Properties predicted by machine learning for possibly hypothetical materials (not simulated directly).

Calculations on Si2Ge4TeOs4S9 (P3) with ML-r²SCAN yield an electron density-of-states effective mass of 1.34 m₀.

Calculations on Ba2(O2)I3 (C2/m) with ML-r²SCAN+rVV10 yield an electron density-of-states effective mass of 10.9 m₀.

With ML-r²SCAN, we obtain for Pb2FeNbO8 (Cmmm) an electron density-of-states effective mass of 0.37 m₀.

Calculations on Zn2VO4 (P4_122) with ML-r²SCAN yield an electron density-of-states effective mass of 9.8 m₀.

Calculations on SnGe3Te4 (R3m) with ML-HSE06 + spin-orbit coupling yield an electron density-of-states effective mass of 0.68 m₀.

Calculations on SrMnOS (Cmc21) with ML-r²SCAN yield an electron density-of-states effective mass of 0.99 m₀.

With ML-r²SCAN+rVV10, we obtain for Cs2Ni2PdS4 (Fmmm) an electron density-of-states effective mass of 3.0 m₀.

With ML-r²SCAN+rVV10, we obtain for Rb12BrCl10F (P31m) an electron density-of-states effective mass of 0.46 m₀.

With ML-r²SCAN, we obtain for K2Na4Pd2PtSe6 (P4_2/m) an electron density-of-states effective mass of 1.97 m₀.

With ML-r²SCAN, we obtain for BaCa2ZnF8 (P2/m) an electron density-of-states effective mass of 0.60 m₀.

With ML-r²SCAN+U, we obtain for RaVOF4 (Fdd2) an electron density-of-states effective mass of 15.4 m₀.

Calculations on Ba2Sr(VO)2(PO4)4 (Pc) with ML-r²SCAN yield an electron density-of-states effective mass of 12.1 m₀.

Calculations on KTeSbO6 (Ima2) with ML-r²SCAN yield an electron density-of-states effective mass of 0.40 m₀.

With ML-r²SCAN+rVV10, we obtain for NaAg3Ce2S6 (P-1) an electron density-of-states effective mass of 31 m₀.

With ML-r²SCAN+rVV10, we obtain for RbEuI3 (I4/mcm) an electron density-of-states effective mass of 0.65 m₀.

Calculations on C12H8I2CoN4 (P-1) with ML-r²SCAN+rVV10 yield an electron density-of-states effective mass of 11.4 m₀.

Calculations on Be3CaO4 (Cmmm) with ML-r²SCAN yield an electron density-of-states effective mass of 0.56 m₀.

With ML-r²SCAN+rVV10, we obtain for Cs2LiInSb2 (Ibam) an electron density-of-states effective mass of 0.91 m₀.

Calculations on Sr2Bi2O2Te3 (C2/m) with ML-r²SCAN+rVV10 yield an electron density-of-states effective mass of 1.08 m₀.

With ML-r²SCAN+rVV10, we obtain for Cs2K5O2F3 (I4/mmm) an electron density-of-states effective mass of 0.47 m₀.

With ML-r²SCAN+rVV10, we obtain for GaSnBrCl4 (C2/m) an electron density-of-states effective mass of 1.87 m₀.

Calculations on Sn8H8CdB4Se2 (C2/c) with ML-r²SCAN+rVV10 yield an electron density-of-states effective mass of 1.02 m₀.

With ML-r²SCAN, we obtain for BeGa2S4 (I-42m) an electron density-of-states effective mass of 0.30 m₀.

With ML-r²SCAN, we obtain for Mg3SnPb2F18 (P-1) an electron density-of-states effective mass of 0.87 m₀.

Calculations on Ba2As3 (P2/c) with ML-r²SCAN yield an electron density-of-states effective mass of 1.12 m₀.

Calculations on Fr2WIBr5 (I4mm) with ML-r²SCAN+rVV10 yield an electron density-of-states effective mass of 2.53 m₀.

Calculations on MgAl2C2 (P-3m1) with ML-r²SCAN yield an electron density-of-states effective mass of 1.08 m₀.

Calculations on Y3SiPO6 (Pbcm) with ML-r²SCAN yield an electron density-of-states effective mass of 1.72 m₀.

With ML-r²SCAN, we obtain for K7NbO6 (R3) an electron density-of-states effective mass of 0.55 m₀.

With ML-r²SCAN+rVV10, we obtain for C19H14NOPS (P-1) an electron density-of-states effective mass of 6.6 m₀.

Calculations on Li2KVF6 (R-3m) with ML-r²SCAN+U yield an electron density-of-states effective mass of 19.4 m₀.

Calculations on CeGdH2Cl4 (P-6m2) with ML-r²SCAN+rVV10 yield an electron density-of-states effective mass of 24.8 m₀.